Surrogate-model predictions

Task: estimate the surrogate HSE06 result for substitutional barium on the aluminum sublattice paired with hafnium on the aluminum site in wurtzite AlN in P63mc (remark: shallow levels aren't counted).
Answer: transition level above valence band (0/-1) 5.29 eV

Task: estimate the ML-HSE06 result for Fe_int in the +3 charge state in SiC (3C).
Answer: migration barrier 3 eV

Task: estimate the ML-HSE06 result for Ti at a site normally held by Hf in the first coordination shell of Be substituting for Hf in monoclinic HfO2.
Answer: binding energy associated with Be_Hf(0) + Ti_Hf(0) → Be_Hf–Ti_Hf(0) 0.44 eV

Task: estimate the estimated HSE06 result for a F interstitial paired with interstitial O in alpha-Al2O3 in R-3c (remark: shallow levels aren't counted).
Answer: -1/-3 ionization level above the VBM 4.52 eV

Q: What does ML-HSE06 give for a nearest-neighbor pair of germanium at a silicon site and calcium in place of one silicon atom in α-quartz SiO2?
A: The E_B (neutral) is 0.44 eV.